ML estimates (not calculations)

Formula & Symmetry & System & Theory & Remark & Result \\
\hline
film of La$_{3}$Re on a-Al$_{2}$O$_{3}$ & - & - & ML-r²SCAN & a learned potential made the glass & rigid work of separation 2.80 J/m² \\
amorphous Hf2Tb2O7 on GaN & - & - & ML-r2SCAN with hybrid band edges & a learned potential made the glass; this method failed a lab check; 4f levels left out & conduction-band offset (Hf$_{2}$Tb$_{2}$O$_{7}$ minus GaN) 1.68 eV \\
InPt$_{6}$V & P4/mmm, #123 & - & ML-GGA-PBEsol & - & ρ(300 K) 29.5 uOhm cm \\
CuAlO$_{5}$P & P2$_{1}$/c, #14 & - & ML-r2SCAN and HSE06 & - & static k value 5.43 \\
PaCaK$_{2}$S$_{4}$ & Pm, #6 & - & ML-r2SCAN+rVV10 & - & electron effective mass 4.9 m_0 \\
glassy Si$_{0.07}$Sb$_{0.06}$Se$_{0.87}$ & - & - & an ML model of a learned potential & - & ρ 4.06 g/cm3 \\
largely disordered Ta3Be on amorphous HfO2 with 7 O/nm² between them & - & - & ML-r²SCAN & a learned potential made the glass & rigid work of separation 2.88 J/m² \\
MoO$_{3}$ & Fd$\bar{3}$m, #227 & - & ML-r²SCAN & - & electronic dielectric constant 5.47 \\
V4GeC2 & Fmmm & (001) surface & ML-r²SCAN & - & work function 4.54 eV \\
AgAt & F-43m & At vacancy & ML-DD-RSH-CAM & further charges may be stable & E(0/-) - E$_{VBM}$ 1.72 eV \\
GaSb/In$_{0.1875}$Al$_{0.8125}$As$_{0.75}$Sb$_{0.25}$ heterojunction, strained to InP (001) & - & - & ML-HSE06 with spin–orbit coupling & this method failed a lab check & conduction-band offset (In$_{0.1875}$Al$_{0.8125}$As$_{0.75}$Sb$_{0.25}$ minus GaSb) -0.02 eV \\
Sc$_{10}$Zr$_{3}$Hf$_{2}$S$_{10}$N$_{10}$ & Cm, #8 & - & ML-r²SCAN & - & electron effective mass 0.82 m_0 \\
Mg in Ag at 600 K & - & - & ML-r²SCAN & - & Gibbs free energy of grain boundary segregation -0.14 eV \\
WN/SiGe(110) interface & - & - & ML-r²SCAN & - & interfacial energy per unit area (γ$_{int}$) -1.16 J/m² \\
RuMoSe$_{2}$S$_{2}$ & P$\bar{1}$, #2 & - & ML-r2SCAN+rVV10, without spin-orbit coupling, averaged at 300 K, over all directions & - & ⟨m$_{h}$*⟩ 1.14 m_0 \\
SnBeO$_{3}$ & Ibam, #72 & - & ML-HSE & - & predicted band gap 3.80 eV \\
glassy Ti$_{0.54}$La$_{0.25}$Nb$_{0.21}$O$_{1.98}$ & - & - & ML-r2SCAN+rVV10 & a learned potential made the glass & Young's modulus 99 GPa \\
fcc Au(111) on top of hexagonal YCuO$_{2}$(10$\bar{1}$0) & - & - & ML-r2SCAN+rVV10 with HSE06 band edges & this method failed a lab check & Φ$_{Bn}$ 2.46 eV \\
Nb solute in Al at 450 K & - & - & ML-r²SCAN & - & Gibbs free energy of grain boundary segregation -0.39 eV \\
Sr$_{6}$ScGdB$_{6}$O$_{18}$ & R$\bar{3}$, #148 & - & ML-r²SCAN & - & static k value 11.5 \\
Pt$_{2}$SiP$_{2}$Se & Pca2$_{1}$, #29 & - & ML-HSE & - & electronic dielectric constant 15.4 \\
Zr$_{2}$ON$_{2}$ & C2/m, #12 & - & ML-r2SCANh & - & formation energy per atom -2.38 eV per atom \\
Ba$_{x}$Sr$_{1-x}$ZrO$_{3}$ (x = 0.5)/SrTiO$_{3}$ heterojunction, strained to KNbO$_{3}$ (001) & - & - & an ML model of a dielectric-dependent hybrid with spin–orbit coupling & this method failed a lab check & valence-band offset (Ba$_{0.5}$Sr$_{0.5}$ZrO$_{3}$ minus SrTiO$_{3}$) -0.72 eV \\
MoReN & Pnnm & - & ML-r²SCAN & - & ρ(300 K) 21.1 uOhm cm \\